Machine-learning estimates, not calculations

- ZrO2, Ga(i) carrying total charge -1, tetragonal: ML-HSE06 migration barrier 1.19 eV
- SiO2, N_O–V_O complex, q = +3, α-quartz: ML-predicted r2SCAN migration barrier 3.12 eV
- CdTe (space group F-43m), -3 state of B_Cd–V_Cd pair, zinc-blende: ML-HSE06 diffusion barrier 1.88 eV
- Al2O3, K(Al) diffusing via V(Al) carrying total charge -5, corundum: estimated r2SCAN migration barrier 2.65 eV
- GaAs (space group F-43m), vacancy-mediated Nb diffusion, zinc-blende, on Ga's site, paired with a vacancy of Ga, charge -1: ML-HSE06 long-range migration barrier 2.08 eV
- hexagonal La2O3, Zr interstitial with charge +2: estimated r2SCAN migration enthalpy 1.62 eV
- TiO2, +1 state of F on the O site paired with a O vacancy, rutile: ML-estimated r2SCAN rate-limiting migration barrier 1.8 eV
- bixbyite Y2O3, Ba(Y) diffusing via V(Y) in the -4 charge state: ML-estimated r2SCAN diffusion barrier 2.67 eV
- GaP (space group F-43m), interstitially diffusing Hf carrying total charge 0, zinc-blende: estimated r2SCAN migration barrier 1.49 eV
- MgO (space group Fm-3m), Cl_i, q = -1, rock-salt: surrogate r2SCAN migration barrier 1.46 eV
- fluorite-type CoSi2, He interstitial: ML-predicted r2SCAN energy barrier for diffusion (excluding formation) 0.32 eV
- NiSi (space group Pnma), sodium migration by the vacancy mechanism, orthorhombic, on Ni's site, paired with a vacancy of Ni: ML-predicted r2SCAN rate-limiting migration barrier 2.65 eV
- zinc-blende InP, interstitially diffusing Ru [+1]: ML-r2SCAN migration barrier 0.84 eV
- BAs (space group F-43m), Ta_i, q = +1, zinc-blende: estimated r2SCAN diffusion barrier 2.57 eV
- BeO (space group P63mc), migration of interstitial Cr, wurtzite, charge 0: ML-HSE06 migration barrier 1.19 eV
- ZnTe (space group F-43m), O hopping via vacancies, zinc-blende, on Te's site, paired with a vacancy of Te, charge 0: ML-HSE06 diffusion barrier 2.16 eV